Estimates, from a fitted model

For each compound: ML-estimated band gap E_g [electron-volts]; ML-estimated static dielectric constant ε(0); ML-estimated volume per atom V₀ [Å³]; ML-estimated bulk modulus [gigapascals]; ML-estimated thermal conductivity [W/(m K)]
Lu₀.₄₆Dy₀.₅₄VO₄: 3.63 11 13.22 136 6.6
Li₂Ag₄Se₃: 0.96 17 20.1 49.5 0.459
AsI₂.₅₅F₀.₄₅: 2.56 11 37.5 9.6 0.54
AuSmTe₄: 0.38 21 29.9 41.6 0.95
AgHgPS3: 2.31 13 21.7 35.2 0.499
OsGe₄P₄: 1.40 19 17.75 113 6.7
Na₀.₂₅Li₀.₇₅SbS₂: 1.51 35 22.0 29.7 1.18
Ca2TiO3F2: 3.50 21 12.90 94 3.05
GaVO4 (P21/c): 3.02 10 12.10 98 3.96
SrTa₂P₂O₁₁: 4.05 26 13.82 71 2.46
monoclinic NdLiS₂ (P2₁, monoclinic): 2.96 17 21.4 52 2.02
CsSi₅GaO₁₂: 7.00 5.8 14.69 77 2.55
CsZr₀.₄₅W₁.₅₅O₆: 3.53 24 15.83 67 1.42
Al₁.₅₇Ga₀.₄₃O₃: 7.36 10 9.17 218 10.8
orthorhombic H₂PdO₂ (Immm, orthorhombic): 2.02 9 9.15 61 6.9
Rb₂ZrBr₂I₄: 2.24 9 39.9 11.9 0.470